Estimates for ideal, clean interfaces

According to ML-estimated r2SCAN+rVV10, P6422 TaSi2(0001) deposited on P63/mmc AuSn(0001) has a work of separation of 2.82 J/m².
At the ML-estimated r2SCAN+rVV10 level, Fm-3m Cu(110) deposited on R-3m CsICl2(11-20) (remark: this method failed a lab check: work of separation) shows a work of separation of 1.47 J/m².